Machine-learning estimates, not calculations

[ML-estimated HSE06] zinc-blende ZnSe, complex of the Cl_Se substitutional defect and the P-on-Zn substitution at nearest-neighbour separation (remark: shallow levels aren't counted): thermodynamic +2/0 level above the valence band = 1.21 eV
[ML-HSE06] C (Fd-3m), Cr interstitial adjacent to the Si-on-C substitution (remark: shallow levels aren't counted): thermodynamic +2/+1 level above the valence band = 1.78 eV
[ML-predicted HSE06] α-quartz SiO2, Al_Si substitutional defect with an extra H atom between lattice sites as its nearest neighbour (remark: shallow levels aren't counted): transition level above valence band (+1/0) = 0.15 eV
[surrogate HSE06] c-BN, Ti at a site normally held by B with substitutional Na on the B site as its nearest neighbour (remark: shallow levels aren't counted): transition level above valence band (-1/-2) = 5.26 eV
[estimated HSE06] InGaZnO4 (P2/m), single Ca atom replacing Zn as a nearest neighbour of a single W atom replacing Zn, an ordered alloy (remark: shallow levels aren't counted): transition level for +4/+3 relative to the VBM = 1.57 eV
[ML-estimated HSE06] HfSiO4 (I41/amd), S_O-Si_Hf complex (remark: shallow levels aren't counted): thermodynamic -1/-2 level above the valence band = 5.59 eV
[estimated HSE06] wurtzite AlN, Sn-on-Al substitution and one W atom in place of a host Al atom on neighbouring sites (remark: shallow levels aren't counted): -1/-2 thermodynamic level (from VBM) = 5.24 eV
[ML-estimated HSE06] zinc-blende InP, Cl-on-P substitution with S substituting for P as its nearest neighbour (remark: shallow levels aren't counted): ε(+3/+1) above the valence band maximum = 0.79 eV